Within ML-r2SCAN+rVV10 with HSE06 band edges, a Pmc2$_{1}$ AlGaN$_{2}$(010) [wurtzite (10-10)]/P4$_{2}$/mnm TiO$_{2}$(100) junction is found to have a VBO (AlGaN$_{2}$ − TiO$_{2}$) of 0.94 eV. The (10-10) surface of LiSr2SbO (P63/mmc) was studied in ML-r2SCAN+rVV10, where its ionization potential equals 3.23 eV.